Estimates, from a fitted model

Columns: ML-estimated bulk modulus [GPa]; ML-estimated thermal conductivity [W/(m K)]
Y4Sc2Si4Sn2O21 = 165 2.46
Gd2Ni3Ge5 = 115 14.1
V2Ni = 202 12.1
NdAgGe = 84 1.95
BaSb2Ge15Se3S16 = 29.5 0.80
RbBaF3 = 38.0 1.89
BaGd2Al2O7 = 155 2.70
LuRu4Sb12 (space group Im-3) = 103 2.13
Sr2GeCN4 = 79 3.29
Zn0.8Fe0.2Se = 60 3.77
NaLaGe2O6 = 90 2.24
NiP2O4 = 64 4.53
Se8O (space group Pca2_1) = 14.0 0.91
ZrCr2O8 (space group P2_13) = 57 4.00
P0.95As0.05Au = 76 2.09
SrZr3BrF13 = 49.7 1.38
Na(FeO3)4 = 38.2 3.31
ScLaTi2 = 56 10.1
TiSi3W2O14 = 67 2.94
CaGd2O4 = 112 1.95
K3Co2Ni3Cl13 = 21.3 1.18
ScCo4P12 = 153 9.4
Sn0.83V0.155S0.8O1.2 (space group P-3m1) = 52 3.19
Fe7Ir = 160 30.8